The following values are all machine-learning estimates of the named functional's results, rather than calculations or measurements. Some random noise has been added.

For the H_Se substitutional defect in the first coordination shell of a single strontium atom replacing Mo in molybdenum diselenide monolayer, the estimated HSE neutral binding energy (referenced to the two isolated neutral defects, positive if pairing is favoured) is about 1.6 eV.
We report the estimated HSE E$_{bind}$ (energy released on pairing) for neutral pair from neutral constituents for a S$_{N}$-In$_{B}$ pair in h-boron nitride (P6$_3$/mmc) as 3.0 eV.
In estimated r²SCAN, the bulk-to-interface transfer energy (dopant energy at the best interface site minus that in the semiconductor) associated with indium on a host lattice site where lanthanum disilicide meets germanium(001) (remark: an idealized interface) is -1.29 eV.
For a system consisting of a single zinc atom replacing Si located at the SiGe$_3$(001)/amorphous Y$_{0.8}$Ta$_{0.2}$O$_{1.7}$ boundary (remark: an idealized interface; a learned potential made the glass), the estimated r²SCAN dopant segregation energy (best interface site relative to the semiconductor interior, negative if the interface is preferred) is about -0.64 eV.
The attachment energy (one extra neutral interstitial joining a neutral cluster, positive if bound) that estimated HSE assigns to the complex formed when cobalt at an interstitial site joins the vacancy-centred GaV cluster in diamond cubic silicon (Fd-3m) is about 3.7 eV.
Entry for a nearest-neighbor Alᵢ–Fᵢ pair in zinc-blende Si₀.₅Ge₀.₅ (F4̄3m, No. 216, an ordered alloy): estimated HSE binding energy (positive if they attract) (between neutral defects) = about 1.61 eV.
Our estimated r2SCAN+rVV10 estimate of the relaxed work of separation (cost per unit area of detaching the film, with the impurity on the more favourable face) for copper(111) deposited over oxygen at 0.54 monolayer coverage on zinc metatitanate (0001) (ilmenite structure) (remark: this method failed a lab check: a work of adhesion's change between two substrates) is 0.7 J m⁻².
Estimated HSE pair binding energy (neutral defects, energy cost of separating the pair) for a nearest-neighbor Pt_i–Ag_i pair in zinc-blende BN: 2.9 eV.
Q: What is the estimated HSE binding energy (positive if they attract) (between neutral defects) for Ag at a substitutional site complexed with the Cr interstitial in α-Ge? A: 1.6 eV.
Applied to the dopant-decorated vacancy Ga3AlV in diamond-cubic germanium (Fd-3m), estimated HSE gives the total binding energy (energy released on assembling the neutral cluster from isolated neutral defects) as about 2.5 eV.
The estimated HSE number for the complex binding energy (positive = bound) for neutral pair from neutral constituents of interstitial Ni adjacent to interstitial Au in zinc-blende Si$_{0.5}$Ge$_{0.5}$ (F$\bar{4}$3m, ordered alloy) is 0.8 eV.
For reference, the estimated HSE binding energy (positive if they attract) (between neutral defects) for an Au_i-Al_i pair in zinc-blende SiGe (ordered alloy) is 1.56 eV.
This section concerns oxygen at an interstitial site at the germanium(001) face beneath a layer of zirconium (hcp) (remark: an idealized interface), whose interfacial segregation energy (energy at the preferred interface site, taking the semiconductor interior as zero) in estimated r²SCAN is about -3.1 eV.
Checked the estimated r²SCAN best-site segregation energy for an interface between zirconium and germanium(111) containing the molybdenum interstitial (remark: an idealized interface) and got -3.4 eV.
